# Neural-network predictions for known or invented materials (not first-principles results)

With ML-r²SCAN with HSE06 band edges, we obtain for the C self-interstitial (C_{i}) in H2SiCO (space group Pnma) (in the growth that favours it most) (remark: further charges may be stable) a formation energy for EF in the middle of the band gap of 4.65 eV.
Calculations on β-Al0.25Ga1.75O3/β-Al0.75In0.5Ga0.75O3 on β-Al1.5Ga0.5O3(−201) with an ML model of a dielectric-dependent hybrid + spin-orbit coupling (remark: this method failed a lab check) yield a hole barrier from β-Al0.25Ga1.75O3 into β-Al0.75In0.5Ga0.75O3 of -0.39 eV.
With ML-HSE06 + spin-orbit coupling, we obtain for In0.4375Ga0.5625Sb/In0.1875Al0.5625Ga0.25Sb on GaSb(001) (remark: this method failed a lab check) a hole barrier from In0.4375Ga0.5625Sb into In0.1875Al0.5625Ga0.25Sb of 0.32 eV.
With ML-HSE06 + spin-orbit coupling, we obtain for Ge/Si0.96875Ge0.03125 on Si0.5625Ge0.4375(001) (remark: this method failed a lab check) an electron barrier from Ge into Si0.96875Ge0.03125 of -0.63 eV.
With ML-r²SCAN+rVV10, we obtain for a bilayer of MnSe (remark: this method failed a lab check) an ideal work of separation of 0.350 J/m^2.
Calculations on a-Ti45Sn10Se45 with ML-r²SCAN with HSE06's shift (remark: a learned potential made the glass; this method failed a lab check) yield an estimated Tauc gap of 1.99 eV.
Calculations on a R-3m KErTe2(10-14)/Fm-3m KBr(100) stack with ML-r²SCAN+rVV10 with HSE06 band edges (remark: 4f levels left out) yield a hole barrier from KErTe2 into KBr of 2.85 eV.
With ML-r²SCAN+rVV10, we obtain for the Ta-terminated Ta2B(001)/Os(0001) interface (remark: this method failed a lab check) a work of separation W_sep of 6.12 J/m^2.
With ML-r²SCAN with hybrid band edges, we obtain for amorphous Si0.6Tm0.4O1.8 deposited on MoS2 monolayer (remark: a learned potential made the glass; this method failed a lab check; 4f levels left out) a CBO (Si0.6Tm0.4O1.8 relative to MoS2) of 2.82 eV.
With ML-r²SCAN, we obtain for the (010) surface of Sc9N7 (space group C2/m) a WF of 2.59 eV.
Calculations on AuSeSr2 (space group R-3m) with ML-r²SCAN+rVV10 yield an estimated bandgap of 0.00 eV.
With an ML model of a dielectric-dependent hybrid + spin-orbit coupling, we obtain for AgNbO3/Na0.5Ag0.5TaO3 on PbSnO3(001) (remark: this method failed a lab check) a hole barrier from AgNbO3 into Na0.5Ag0.5TaO3 of 0.41 eV.